Rough figures, taken from calculations and perturbed at random

formula  case  functional  fixed-charge binding energy (q = -2) [eV]
4H-SiC  B_Si-Sc_Si complex  approximate HSE06  -0.72